Neural-network predictions for known or invented materials (not simulated directly).

ZnP3 in Pmmn by ML-r2SCAN → interband ε2 (5 eV) 15